Estimates, from a fitted model

Columns: ML-estimated band gap [electron volts]; ML-estimated formation enthalpy [eV/atom]
Fe0.03Zn0.97S = 3.51 -1.03
BiSb2BrSe4 = 1.11 -0.34
hexagonal In0.75Ga0.25Se (space group P6_3/mmc) = 1.43 -0.62
LuMg4Sc3O10 = 5.58 -3.54
triclinic Ag10Ge4O13 (space group P-1) = 1.77 -0.93
cubic BiSrS (space group P2_13) = 0.58 -1.38
As2MgNaNd = 1.28 -1.07
AgGa0.1In0.9Se2 = 1.34 -0.47
Ba3Ta1.7V0.3ZnO9 = 3.83 -3.13
Sr0.93Ba0.07Cu2O2 (space group I41/amd) = 3.28 -1.58
AlN0.9Sb0.1 = 3.76 -1.42
Al0.3P0.7 = 1.40 -0.48
La0.8In0.2N0.94 = 1.35 -1.33
Cs3DyNb4O13 = 3.47 -2.91
Dy(AlS2)3 = 2.90 -1.60
cubic ZnS0.89Se0.11 (space group F-43m) = 3.37 -1.03
RbGaSe3 = 2.05 -0.89
Tb3SmTiS4O4 = 1.12 -3.00
CsYO2 = 4.78 -2.98
Cs4MgW3S12 = 2.16 -1.06
BBrF6 = 4.09 -1.80
BaAsS3 = 2.76 -1.19
In4Te5 = 0.50 -0.41
SrEu2O4 = 3.54 -3.34
SrLi1.94Na0.06Ta2O7 = 3.92 -3.02
BBr = 4.46 -0.33
Na0.43K0.57AsSe2 = 1.89 -0.64
NaEr2Ag3Te5 (space group Cmcm) = 1.19 -0.90
Ge1.955Sb1.865Te1.8992Se2.8488Pb0.432 = 0.62 -0.27
Y0.7Gd1.3NiMnO6 = 1.74 -2.82
InMo6S11 = 0.57 -0.88
Ba4Bi6S13 = 1.24 -1.07